Surrogate-model predictions

compound, space group, case, functional, result
zinc-blende InP, -, single Cl atom replacing P in the first coordination shell of substitutional Be on the In site, estimated HSE06, E_B (neutral) 1.9 eV
monoclinic ZrO2, -, Ni interstitial beside Hf in place of one Zr atom, estimated HSE06, energy released by the reaction Hf_Zr(0) + Ni_i(-2) → Hf_Zr–Ni_i(-2) 0.14 eV
3C-SiC, -, nearest-neighbor pair of an iron atom at an interstitial site and indium in place of one silicon atom, surrogate HSE06, defect-pair binding energy for In_Si(-1) + Fe_i(+1) → In_Si–Fe_i(0) 0.76 eV
zinc-blende GaAs, -, "nearest-neighbor pair of an extra, interstitial C atom and an In atom occupying a Ga site", surrogate HSE06, binding energy at E_F = mid-gap 0.17 eV
ZrSiO4, I41/amd, complex of Mg at a Si site and Mg replacing a Zr atom, ML-HSE06, pair binding energy (Mg_Si(-1) + Mg_Zr(-2) → Mg_Si–Mg_Zr(-3)) -0.03 eV
monoclinic HfO2, P21/c, As_O-Re_Hf pair, ML-predicted HSE06, stabilization energy of the pair in As_O(-1) + Re_Hf(+2) → As_O–Re_Hf(+1) 1.69 eV
diamond cubic Si, Fd-3m, vacancy of Si next to interstitial Na, surrogate HSE06, complex binding energy for total charge +1 0.53 eV
diamond-cubic Ge, Fd-3m, Na interstitial with Mg on the Ge sublattice as its nearest neighbour, ML-estimated HSE06, binding energy evaluated at mid-gap 0.72 eV